Properties predicted by machine learning for materials that may not exist (not first-principles results):

When C15H14BrNO (space group P-1) (at 300 K) is calculated with ML-r2SCAN, the isotopically pure lattice thermal conductivity is 1.39 W/(m K).

We ran ML-r2SCAN+rVV10 on Fr₃Li₆SnTeP₄ (space group P2₁) (at 300 K) and found that its isotopically pure lattice thermal conductivity is 0.83 W/(m K).

When GdNb₃O₉ (gadolinium niobium oxide) (space group C2/m) (at 300 K) is calculated with ML-r2SCAN, the isotopically pure lattice thermal conductivity is 3.7 W/(m K).

We ran ML-r2SCAN on La₂YAlS₆ (lanthanum yttrium aluminum sulfide) (space group P2₁/c) (at 300 K) and found that its isotopically pure lattice thermal conductivity is 1.82 W/(m K).

When In2MoN4 (space group Fd-3m) (temperature: 300) is calculated with ML-r2SCAN, the mean lattice thermal conductivity with one isotope of each element at 300 K by the Boltzmann equation in r2SCAN is 20.6 W/(m K).

We ran ML-r2SCAN+D4 on SbP (space group Cmc21) (temperature: 300) and found that its mean lattice thermal conductivity with one isotope of each element at 300 K by the Boltzmann equation in r2SCAN is 9.8 W/(m K).

We ran ML-r2SCAN on MgGa₃GeP₅ (space group P1̄) and found that its mean lattice thermal conductivity with one isotope of each element at 300 K by the Boltzmann equation in r2SCAN is 30.8 W/(m K).

When Ba3As2S8 (space group R-3c) (at 300 K) is calculated with ML-r2SCAN+rVV10, the isotopically pure lattice thermal conductivity is 0.59 W/(m K).

When MgPt4S5 (space group P42/m) is calculated with ML-r2SCAN, the mean lattice thermal conductivity with one isotope of each element at 300 K by the Boltzmann equation in r2SCAN is 15.0 W/(m K).

When Na₇O₂Cl₃ (space group R3m) (at 300 K) is calculated with ML-r2SCAN, the isotopically pure lattice thermal conductivity is 1.27 W/(m K).

We ran ML-r2SCAN+rVV10 on Ca3TiS5 (space group I4/mcm) (at 300 K) and found that its isotopically pure lattice thermal conductivity is 1.34 W/(m K).

We ran ML-r2SCAN+rVV10 on LuAgTe₂ (lutetium silver telluride) (space group P3m1) (temperature: 300) and found that its mean lattice thermal conductivity with one isotope of each element at 300 K by the Boltzmann equation in r2SCAN is 0.79 W/(m K).

We ran ML-r2SCAN+rVV10 on HgIn2Se4 (space group I-4) and found that its mean lattice thermal conductivity with one isotope of each element at 300 K by the Boltzmann equation in r2SCAN is 1.60 W/(m K).

We ran ML-r2SCAN on nickel(II) iodate (space group P2₁) (at 300 K) and found that its isotopically pure lattice thermal conductivity is 2.29 W/(m K).

When calcium zirconium oxide (space group C2/c) (at 300 K) is calculated with ML-r2SCAN, the isotopically pure lattice thermal conductivity is 4.8 W/(m K).

We ran ML-r2SCAN on dysprosium pyrosilicate (space group Fd3̄m) (at 300 K) and found that its isotopically pure lattice thermal conductivity is 6.5 W/(m K).

When RbErZnSe₃ (rubidium erbium zinc selenide) (space group Cmcm) (at 300 K) is calculated with ML-r2SCAN+rVV10, the isotopically pure lattice thermal conductivity is 1.68 W/(m K).

We ran ML-r2SCAN+U on RbUTiO5 (space group C2/c) (at 300 K) and found that its isotopically pure lattice thermal conductivity is 3.4 W/(m K).

When PbPd₃O₈ (lead palladium oxide) (space group Pm) (temperature: 300) is calculated with ML-r2SCAN, the mean lattice thermal conductivity with one isotope of each element at 300 K by the Boltzmann equation in r2SCAN is 23.6 W/(m K).

We ran ML-r2SCAN+rVV10 on ordered In₀.₅Al₁.₅Te₃ (space group P3₂) (at 300 K) and found that its isotopically pure lattice thermal conductivity is 2.06 W/(m K).

When PrCrTeO₆ (space group Cmce) (at 300 K) is calculated with ML-r2SCAN+U, the isotopically pure lattice thermal conductivity is 8.9 W/(m K).

We ran ML-r2SCAN+rVV10 on BaDy₂Se₄ (barium dysprosium selenide) (space group Pnma) (at 300 K) and found that its isotopically pure lattice thermal conductivity is 2.49 W/(m K).

When calcium selenate (space group Cmcm) is calculated with ML-r2SCAN+rVV10, the mean lattice thermal conductivity with one isotope of each element at 300 K by the Boltzmann equation in r2SCAN is 5.2 W/(m K).

When AlSiS₃ (space group P2₁/c) (at 300 K) is calculated with ML-r2SCAN+rVV10, the isotopically pure lattice thermal conductivity is 5.1 W/(m K).

We ran ML-r2SCAN+rVV10 on BaZnS₂ (barium zinc sulfide) (space group Pnma) (at 300 K) and found that its isotopically pure lattice thermal conductivity is 1.48 W/(m K).

We ran ML-r2SCAN on NaCd2AlS4 (space group I-42m) (temperature: 300) and found that its mean lattice thermal conductivity with one isotope of each element at 300 K by the Boltzmann equation in r2SCAN is 3.6 W/(m K).

We ran ML-r2SCAN on ordered Sr₀.₅Ca₀.₅GeSO₆ (space group C2) (temperature: 300) and found that its mean lattice thermal conductivity with one isotope of each element at 300 K by the Boltzmann equation in r2SCAN is 3.2 W/(m K).

We ran ML-r2SCAN+rVV10 on Cd₃S₂Se (space group Imm2) (temperature: 300) and found that its mean lattice thermal conductivity with one isotope of each element at 300 K by the Boltzmann equation in r2SCAN is 7.3 W/(m K).

We ran ML-r2SCAN+rVV10 on Tl₃InHg₄Se₈ (thallium indium mercury selenide) (space group Cm) (at 300 K) and found that its isotopically pure lattice thermal conductivity is 0.299 W/(m K).

When AlB2N3 (space group Imm2) (temperature: 300) is calculated with ML-r2SCAN, the mean lattice thermal conductivity with one isotope of each element at 300 K by the Boltzmann equation in r2SCAN is 142 W/(m K).

We ran ML-r2SCAN on InSiO₃ (space group P3̄1m) (at 300 K) and found that its isotopically pure lattice thermal conductivity is 27.5 W/(m K).

When CuPdO₂ (copper palladium oxide) (space group P2/m) (at 300 K) is calculated with ML-r2SCAN+U, the isotopically pure lattice thermal conductivity is 53 W/(m K).